Machine-learning estimates, not calculations

ML-r2SCAN+rVV10 gives fcc Ag (111)/cubic ScAl3 (100) an ideal work of separation of 2.29 J/m².
ML-r2SCAN+rVV10 predicts that tetragonal CoSn2 (110)/cubic NaCl (100) (remark: this method failed a lab check: work of separation) has an ideal work of separation of 0.24 J/m².
ML-r2SCAN+rVV10 gives orthorhombic Ta5B6 (010)/fluorite CaF2 (110) (remark: this method failed a lab check: work of separation) an ideal work of separation of 0.65 J/m².
ML-r2SCAN+rVV10 gives rock-salt MgO (100)/orthorhombic Ag2SO4 (001) an ideal work of separation of 0.85 J/m².
ML-r2SCAN+rVV10 gives CsCl-type NdZn (111)/tetragonal FePt (001) an ideal work of separation of 3.73 J/m².
ML-r2SCAN+rVV10 gives I-42m Cu2CdGeTe4(103) on Pnnm RuAs2(010) an ideal work of separation of 0.99 J/m².
ML-r2SCAN+rVV10 gives Pnma AlO2H(100) on Pbcn CaB2O4(001) an ideal work of separation of 0.58 J/m².
ML-r2SCAN+rVV10 gives I41/amd WB(001) on P4/mmm CuAu(101) an ideal work of separation of 3.18 J/m².
ML-r2SCAN+rVV10 gives tetragonal VNi3 (101)/tetragonal CuInSe2 (101) (remark: this method failed a lab check: work of separation) an ideal work of separation of 2.71 J/m².
ML-r2SCAN+rVV10 predicts that tetragonal Mo5Ge3 (110)/tetragonal TlAlF4 (001) (remark: this method failed a lab check: work of separation) has an ideal work of separation of 0.46 J/m².
ML-r2SCAN+rVV10 gives trigonal CaMg2As2 (0001)/rhombohedral RbNdSe2 (0001) an ideal work of separation of 0.29 J/m².
ML-r2SCAN+rVV10 gives R-3m KPrTe2(10-14) on F-43m InSb(110) an ideal work of separation of 0.42 J/m².